These calculated values have been blurred a little, so none is exact

crystal, space group, case, theory, "pairing energy ((Mg_Ga–N_O)′′ formed from Mg_Ga′ + N_O′, positive = bound) [eV]"
β-Ga2O3, C2/m, Mg on Ga's site next to N on O's site, approximate hybrid DFT (HSE06), -0.69